Machine-learning estimates, not calculations

β-Ga2O3, one Al atom in place of a host Ga atom directly beside Ta at a site normally held by Ga by ML-predicted HSE06 => binding energy (positive if they attract) (Al_Ga(0) + Ta_Ga(+1) → Al_Ga–Ta_Ga(+1)) 0.02 eV